Formula	Symmetry	System	Theory	Remark	Result
amorphous Al25.6Ge13.8O50.4N10.3	-	-	ML-r2SCAN	a learned potential made the glass	formation energy -2.43 eV/atom
lithium silver indium telluride (LiAgIn2Te4)	P1	-	ML-r2SCAN	without LO-TO splitting	ω_max(Γ) 305 cm^-1
Si0.125Ge0.875–Si0.875Sn0.125 heterointerface grown on Si0.25Ge0.75(001)	-	-	ML-HSE06+SOC	this method failed a lab check	conduction-band edge of Si0.875Sn0.125 above that of Si0.125Ge0.875 -0.47 eV
Al7SbN8	Cmc2_1	(010) facet	ML-r2SCAN+rVV10	-	IP 5.05 eV
In0.375Al0.625As/In0.125Al0.1875Ga0.6875As on GaAs(001)	-	-	ML-HSE06+SOC	this method failed a lab check	conduction-band edge of In0.125Al0.1875Ga0.6875As above that of In0.375Al0.625As -0.20 eV
NH4Sn(NH3)O(PO4)	P21	-	ML-r2SCAN+U+rVV10	without LO-TO splitting	ω_max(Γ) 3746 cm^-1
aluminum chromium oxide (Al4Cr6O15)	Cmce	-	ML-HSE06	-	predicted band gap Eg 3.95 eV
amorphous Al41.9O48.8N9.3	-	-	ML-r2SCAN with HSE06's shift	a learned potential made the glass; this method failed a lab check	predicted E_Tauc 4.88 eV
ordered Mg0.5Zn0.5S	Pna2_1	-	ML-r2SCAN+rVV10, without spin-orbit coupling, averaged at 300 K, over all directions	-	mean hole effective mass mh* 1.52 m0
VON	P21/c	-	ML-HSE06	-	electronic contribution to the dielectric constant 10.6
cubic PtP2(100)/hexagonal GaS(0001) junction	-	-	ML-r2SCAN+rVV10 with HSE06 band edges	-	valence-band edge of PtP2 above that of GaS 0.18 eV
Sc-Ta-V-Ni compound ScTa6V4Ni9	P4_2/mmc	(201) facet	ML-RPBE	-	*CO adsorption energy ΔE from RPBE -2.32 eV